| compound | symmetry | theory | bulk modulus B$_0$ [GPa] |
|---|---|---|---|
| rhombohedral CaPdAl$_4$As$_2$ | R$\bar{3}$m, #166 | ML-r²SCAN | 78 |